Estimated by a model fitted to DFT

Crystal, Method, Work per unit area to separate the interface into two free surfaces [J m⁻²]
Fddd Sc₂Se₃(001) with a Fm-3m SnTe(100) overlayer, ML-r²SCAN+rVV10, 0.56